Surrogate-model predictions

Crystal  Space group  Case  Functional  Remark  Result
HfO2  P21/c  V_Hf-mediated Be_Hf diffusion, monoclinic, -6 charge state  estimated DFT-HSE06  -  migration barrier 2.02 eV
α-Al2O3  R-3c  Al vacancy complexed with Sr replacing Al (VAl–SrAl)  ML-DFT-HSE06  shallow levels aren't counted  acceptor level (0/-) above Ev 1.45 eV
low quartz (SiO2)  -  vanadium in an interstitial position complexed with N replacing O  ML-estimated DFT-HSE06  -  binding energy Eb for neutral pair from neutral constituents (isolated defects minus complex) 3.9 eV
4H-SiC  P63mc  C vacancy complexed with Au replacing C (VC–AuC)  ML-DFT-HSE06  shallow levels aren't counted  donor level (+/0) above Ev 1.53 eV